The numbers that follow are not calculations or measurements: all are machine-learned estimates of what the specified method would give. Some random noise has been added.

The predicted work of separation (relaxed separated slabs minus the joined interface, per unit area, with the impurity on its preferred side) for the Ta(110)/BaO(110) (rock salt structure) stack with N at an areal density of 13.4 nm^-2 between the layers (remark: this method failed a lab check: a work of adhesion's change between two substrates), using ML-predicted r2SCAN+rVV10, is 1.5 J/m2.
The relaxed work of separation (impurity left on the energetically preferred surface) obtained with ML-predicted r2SCAN+rVV10 for Sc2O3(110) (bixbyite structure) covered first with 0.62 ML of B and then with Bi(0001) (remark: this method failed a lab check: a work of adhesion's change between two substrates) is 0.3 J/m2.
The short answer is that the ML-predicted r2SCAN+rVV10 relaxed adhesion energy (work per area to split the interface, minimized over which surface keeps the impurity) for the Au(001)/MoB2(10-14) (rhombohedral MoB2 structure) stack with O at a coverage of 0.44 ML between the layers (remark: this method has passed no lab check, and failed one on pairs that react) is about 1.24 J/m².
Note that the ML-predicted r2SCAN+rVV10 interfacial work of separation for Sn(100) on rock salt-type HfC(001) with 3.7 N atoms per square nanometre trapped beneath the film (remark: this method has passed no lab check, and failed one on pairs that react) is about 1.10 J/m².
Note on baddeleyite-type HfO2(-111) coated with Cu(111), with F at a coverage of 1/2 ML at the boundary (remark: not checked against measurements): relaxed separation work (lower of the values for leaving the impurity on the film or on the substrate) with ML-predicted r2SCAN is 1.3 J/m².
Density functional theory with ML-predicted r2SCAN+rVV10 puts the interfacial work of separation (both surfaces relaxed, impurity retained by the one that binds it more strongly) for the Li(110)-on-Nb-ended NbB2(0001) (aluminium diboride structure) interface carrying 10.8 Al atoms per square nanometre (remark: this method has passed no lab check, and failed one on pairs that react) at 2.11 J/m².
What does ML-predicted r2SCAN+rVV10 give for the relaxed separation work of Pd(001) on orthorhombic perovskite-type NaTaO3(120) with an amount of O equivalent to 1/2 ML between them (remark: this method failed a lab check: a work of adhesion's change between two substrates)? 1.1 J/m².
According to ML-predicted r2SCAN+rVV10, the relaxed work of adhesion for an interface holding an amount of Si equivalent to 0.89 ML between In(101) and Al-ended LiAlO2(101) (γ-LiAlO2 structure) (remark: this method failed a lab check: a work of adhesion's change between two substrates) equals 1.31 J/m².
Method: ML-predicted r2SCAN+rVV10; property: relaxed separation energy per unit area; structure: an overlayer of Au(001) on anti-CdI2-type Nb2C(01-12) with 12.2 atoms/nm² of S at the buried interface (remark: this method has passed no lab check, and failed one on pairs that react); value: about 0.69 J/m².
Applied to Sn(100) bonded to Ga-ended 211 MAX-type Ti2GaC(0001) with 4.1e14 Cl atoms per square centimetre in between (remark: not checked against measurements), ML-predicted r2SCAN gives the relaxed adhesion energy (work per area to split the interface, minimized over which surface keeps the impurity) as 0.3 J/m².
For the relaxed separation work of a layer of Au(111) on a substrate of rhombohedral trifluoride-type AlF3(01-12) with 0.90 ML of Cl sandwiched between them (remark: not checked against measurements), ML-predicted r2SCAN yields 0.35 J/m².
The ML-predicted r2SCAN data give the relaxed work of separation for a film of Pt3Sn(111) on O-ended delafossite-type PdCoO2(0001) with 1/4 ML of O at the interface (remark: not checked against measurements) as about 1.3 J/m².
Based on ML-predicted r2SCAN, the separation energy per unit area (after relaxation, impurity kept on the side that minimizes the energy) for the interface between Ir(111) and Pt-ended delafossite-type PtCoO2(0001) containing Cl impurities at 1.3e15 cm⁻² (remark: not checked against measurements) is estimated at 0.8 J/m2.
Applied to an overlayer of Fe(110) on BaO-ended cubic perovskite-type BaSnO3(001) with Cl at an areal density of 8.8 nm^-2 at the buried interface (remark: not checked against measurements), ML-predicted r2SCAN gives the work of separation as 0.1 J/m².
The short answer is that the ML-predicted r2SCAN work of separation (relaxed separated slabs minus the joined interface, per unit area, with the impurity on its preferred side) for Ru(0001) bonded to Si3N4(10-10) (β-silicon nitride structure) with 4.5 atoms/nm² of C in between (remark: not checked against measurements) is 1.9 J/m2.
The ML-predicted r2SCAN result for the work of separation (relaxed separated slabs minus the joined interface, per unit area, with the impurity on its preferred side) of NiAl(110) on Ta-ended CuAl2-type Ta2B(001) with F at 0.58 monolayer coverage where the two meet (remark: not checked against measurements) is 0.05 J/m2.
Within ML-predicted r2SCAN+rVV10, the interfacial work of separation for a layer of Ru(0001) on a substrate of MoN(10-10) (δ-MoN structure) with 3/4 ML of Mg sandwiched between them (remark: this method has passed no lab check, and failed one on pairs that react) comes to 3.1 J/m².
Q: What is the ML-predicted r2SCAN separation energy per unit area (after relaxation, impurity kept on the side that minimizes the energy) for the Mo(110)/Sc2O3(110) (bixbyite structure) boundary decorated with F at a dose of 2.9e14 cm^-2 (remark: not checked against measurements)? A: 1.35 J/m2.
